Properties predicted by machine learning.

ML-r2SCAN meta-GGA gives a-SiKBOx (Si:K:B = 44:39:17) (remark: a learned potential made the glass) a dielectric constant κ (static) of 5.75.
ML-r2SCAN meta-GGA predicts that the (112) surface of Ti4MoIr3 [I4/mmm] has an E_vac − EF of 3.85 eV.
ML-HSE06 hybrid DFT gives CrZnF5 [Immm, no. 71] a predicted bandgap of 5.15 eV.
ML-r2SCAN meta-GGA predicts that Ti2Pd3 on ZnO(10-10) has an interfacial energy γ of -1.16 J m-2.
ML-r²SCAN with HSE06 band edges gives ZrVSi on AlP(001) (remark: this method failed a lab check) an electron Schottky barrier of 0.50 eV.
ML-r2SCAN meta-GGA gives a-BZnSiOx (B:Zn:Si = 51:38:11) (remark: a learned potential made the glass) a dielectric constant κ (static) of 6.86.
ML-r²SCAN+rVV10 predicts that SnSrH4Br2Cl2 [C2/m, no. 12] has an electron effective mass of 0.78 mₑ.
ML-r²SCAN, quasi-harmonic to first order predicts that Pd3IrLu4Y2C7 [P4/mmm, no. 123] has a r²SCAN orientation-averaged coefficient of linear thermal expansion at 300 K of 7.6 10⁻⁶/K.
ML-HSE06 hybrid DFT predicts that Zr3MgO7 [Cc, no. 9] has a predicted bandgap of 5.58 eV.
ML-r²SCAN+rVV10 predicts that Ga2MgO4 [Fd-3m, no. 227] has a bulk modulus of 192 GPa.
ML-r²SCAN+rVV10 gives a-YLaPbTaOx (Y:La:Pb:Ta = 39:36:14:11) (remark: a learned potential made the glass) a volumetric mass density of 6.50 g/cm³.
ML-r2SCAN meta-GGA predicts that Co–Zr–Fe amorphous alloy (64 at.% Co, 26 at.% Zr and 10 at.% Fe) (remark: a learned potential made the glass; the modulus is about 15% above a fully relaxed glass's) has a Young's modulus of 126 GPa.
ML-r²SCAN+rVV10 gives Fr2SiO2(OH)2·5H2O [P2_1, no. 4] a rigidity modulus of 10.2 GPa.
ML-r2SCAN meta-GGA gives MgSiAsPd4Pt2 [P4/mmm, no. 123] a rigidity modulus of 54 GPa.
ML-r²SCAN+rVV10 gives cubic KMgF3(100) grown on rhombohedral Bi3Se4(0001) (remark: this method failed a lab check) an interface separation energy of 0.30 J m-2.
ML-r2SCAN meta-GGA gives Sr2RuInP [P4/mmm] a plasma frequency of 3.95 eV.
ML-HSE06 with spin–orbit coupling gives In0.3125Ga0.6875As0.75Sb0.25/In0.6875Ga0.3125P on AlAs0.5625Sb0.4375(001) (remark: this method failed a lab check) a valence band discontinuity ΔEv (positive if higher in In0.3125Ga0.6875As0.75Sb0.25) of 0.59 eV.
ML-r²SCAN+rVV10 gives TlGe3SbS5 [R3m, no. 160] a r2SCAN-BTE orientationally averaged lattice thermal conductivity at 300 K in the isotopically pure limit of 0.96 W/m·K.
ML-r2SCAN meta-GGA gives a neutral missing S atom in NpK2S3 [C2/m, no. 12] (S-rich limit) a ΔEf of 3.85 eV.
ML-HSE06 hybrid DFT predicts that a Cd-on-K antisite defect in Cd2K14O9 [P-3, no. 147] (remark: further charges may be stable) has a (+/0) thermodynamic transition level above the valence band edge of 2.56 eV.
ML-r²SCAN+rVV10 predicts that Hf2TlBTe2 [P6_3/mmc, no. 194] has a ΔHf of -0.73 eV atom⁻¹.
ML-r²SCAN+rVV10 predicts that orthorhombic Cu3Sn(001) grown on tetragonal AlGaAs2(001) [zincblende (100)] (remark: this method failed a lab check) has an interface separation energy of 1.06 J m-2.
ML-r2SCAN meta-GGA gives a neutral missing Hf atom in OsHf6NbTa2 [P4/mmm, no. 123] (Hf-rich limit) a ΔEf of 2.60 eV.
ML-r2SCAN meta-GGA gives a-SiScAlOx (Si:Sc:Al = 57:34:9) (remark: a learned potential made the glass) a predicted gap with tail states of 4.31 eV.
ML-r2SCAN meta-GGA gives the (0001) Al3Hf2C4 surface [P6_3/mmc, no. 194] a surface energy σ of 1.69 J m-2.
ML-r²SCAN+U gives PbTi6RaO14 [P-1, no. 2] a rigidity modulus of 49 GPa.
ML-r2SCAN meta-GGA predicts that Ga2Rh2CaB [P-31m, no. 162] has a predicted bandgap of 0.00 eV.
ML-r2SCAN meta-GGA gives RbNa3N4O12 [R32, no. 155] an electron effective mass of 2.8 mₑ.
ML-r²SCAN+rVV10 gives hexagonal Pm(0001) grown on tetragonal Cu2ZnSnSe4(100) (remark: this method failed a lab check) an interface separation energy of 2.79 J m-2.
ML-r2SCAN meta-GGA predicts that Au2Zn2Hf3 [C2, no. 5] has a bulk modulus of 138 GPa.
ML-r²SCAN+rVV10 predicts that C13H9Fe2NO6S [P-1, no. 2] has an effective mass of holes of 27.7 mₑ.
ML-r²SCAN with HSE06 band edges predicts that Si at the O position in La2SrO4 [Pnma, no. 62] (under the most favorable growth conditions for the defect) (remark: further charges may be stable) has a formation energy with the Fermi level at midgap of 2.28 eV.